Estimates for ideal, clean interfaces

| compound | method | remark | interfacial work of separation [J/m2] |
|---|---|---|---|
| film of Ti5Te4(110) on TiTc(110) | ML-predicted r2SCAN+rVV10 | - | 2.17 |
| film of CoSi(110) on Nb5Si3(110) | ML-predicted r2SCAN+rVV10 | - | 3.66 |
| I-42d CuAlS2(110) on Cc Cu2GeS3(010) | ML-predicted r2SCAN+rVV10 | - | 1.45 |
| film of Cu3VSe4(100) on Cu3TaSe4(100) | ML-predicted r2SCAN+rVV10 | - | 1.19 |
| film of Ta2Se(001) on MgCu2(111) | ML-predicted r2SCAN+rVV10 | - | 0.98 |
| P42/mnm MoO2(100) on P42/nmc ZrO2(100) | ML-predicted r2SCAN+rVV10 | this method failed a lab check: work of separation | 1.17 |
| film of MnIr(110) on Na2O(110) | ML-predicted r2SCAN+rVV10 | this method failed a lab check: work of separation | 1.99 |
| film of TmIn3(111) on BaNbO3(111) | ML-predicted r2SCAN+rVV10 | - | 2.3 |
| film of Mo2N(001) on NiB(111) | ML-predicted r2SCAN+rVV10 | - | 3.23 |
| P63/mmc MoTe2(0001) on I4/m Ba2CaWO6(110) | ML-predicted r2SCAN+rVV10 | - | 0.39 |
| film of NdSe(100) on RbDyS2(0001) | ML-predicted r2SCAN+rVV10 | this method failed a lab check: work of separation | 0.22 |
| film of CoB(001) on ScGe(001) | ML-predicted r2SCAN+rVV10 | - | 3.38 |
| film of Ti2GaC(0001) on MoSi2(001) | ML-predicted r2SCAN+rVV10 | - | 4.65 |
| film of VTc(111) on tetragonal MoO2(100) | ML-predicted r2SCAN+rVV10 | - | 2.93 |
| film of Cu3VS4(110) on NaMgF3(001) | ML-predicted r2SCAN+rVV10 | - | 0.63 |
| film of Mo2B(001) on As2Te3(001) | ML-predicted r2SCAN+rVV10 | this method failed a lab check: work of separation | 3.36 |
| Sr(001)/HfO2(001) (tetragonal zirconia type) interface | ML-predicted r2SCAN+rVV10 | this method failed a lab check: a work of adhesion's change between two substrates | 1.15 |
| film of SiS2(110) on Sr2Sn(001) | ML-predicted r2SCAN+rVV10 | - | 0.46 |
| film of KTaO3(110) on ZnO(11-20) | ML-predicted r2SCAN+rVV10 | - | 1.18 |
| Pa-3 PdAs2(110) on Cmcm Zr3AlN(001) | ML-predicted r2SCAN+rVV10 | - | 2.95 |
| film of MnIr(101) on Mo2C(010) | ML-predicted r2SCAN+rVV10 | - | 4.26 |
| Fm-3m YB12(111) on P63/mmc Ti2InN(0001) | ML-predicted r2SCAN+rVV10 | - | 8.4 |
| film of Li2ZrF6(10-10) on BeS(110) | ML-predicted r2SCAN+rVV10 | - | 0.28 |
| film of PdSb2(110) on Nb3Au(110) | ML-predicted r2SCAN+rVV10 | - | 3.38 |
| film of HfSiS(001) on NaBr(100) | ML-predicted r2SCAN+rVV10 | this method failed a lab check: work of separation | 0.22 |
| film of MgCO3(10-14) on MgCl2(0001) | ML-predicted r2SCAN+rVV10 | - | 0.19 |
| film of LaSn3(111) on MgPd(111) | ML-predicted r2SCAN+rVV10 | - | 2.29 |
| P-1 HfZrO4(001) [baddeleyite (001)] on Fm-3m LiCl(100) | ML-predicted r2SCAN+rVV10 | - | 1.14 |
| Im-3m Mo(110) on Pm-3m YbHg(111) | ML-predicted r2SCAN+rVV10 | - | 2.57 |
| film of Mg(0001) on Sr2TiO4(110) | ML-predicted r2SCAN+rVV10 | this method failed a lab check: work of separation | 0.82 |
| film of ZrRh3(111) on LaMg2(111) | ML-predicted r2SCAN+rVV10 | - | 3.37 |
| film of CuAu(110) on TaSb2(001) | ML-predicted r2SCAN+rVV10 | - | 2.77 |